crystal  symmetry  functional  ΔE_f [eV/atom]
AlVSi2Ir2  P-62m  ML-DFT-r2SCAN  -0.67